Q: What does ML-r2SCAN+rVV10 and r2SCAN give for Na2Co3Fe3Se6 [P3]?
A: The sum of IR intensities is 2000 km/mol.

Q: What does ML-r2SCAN meta-GGA give for Ba3NiZrWO9 [P63mc]?
A: The sum of IR intensities is 15307 km/mol.

Q: What does ML-r2SCAN meta-GGA give for RbSbO3 [R-3]?
A: The sum of IR intensities is 2609 km/mol.

Q: What does ML-r2SCAN meta-GGA give for CaSO4 [I41/a]?
A: The sum of IR intensities is 3791 km/mol.

Q: What does ML-r2SCAN+U and HSE06 give for Ba2Ti6O13 [C2/m]?
A: The sum of IR intensities is 32010 km/mol.

Q: What does ML-r2SCAN meta-GGA give for Sn3As8 [I213]?
A: The sum of IR intensities is 885 km/mol.

Task: estimate the ML-r2SCAN+rVV10 and r2SCAN result for Ge2GaSeS2 [P-1].
Answer: sum of IR intensities 1960 km/mol

Task: estimate the ML-r2SCAN+rVV10 and HSE06 result for Cu(CH4N2S)2(SCN)2 [P-1].
Answer: sum of IR intensities 13342 km/mol

Task: estimate the ML-r2SCAN+rVV10 and r2SCAN result for LuTeBr [Pmmn].
Answer: sum of IR intensities 473 km/mol

Q: What does ML-r2SCAN meta-GGA give for PtTiS4 [P1]?
A: The sum of IR intensities is 2362 km/mol.

Q: What does ML-r2SCAN meta-GGA give for Ba3CaTiTeO9 [P63mc]?
A: The sum of IR intensities is 11500 km/mol.

Q: What does ML-r2SCAN meta-GGA give for Sr4AsPN2O6 [Pc]?
A: The sum of IR intensities is 8763 km/mol.